Neural-network predictions for materials that may not exist (not first-principles results)

formula & theory & remark & hole barrier from the first layer into the second [eV] \\
\hline
interface of AlₓGa₁₋ₓAs (x = 0.1875) with AlAs₁₋ₓPₓ (x = 0.1875), (001) orientation, at the in-plane lattice constant of InP & ML-HSE06+SOC & this method failed a lab check & 0.50 \\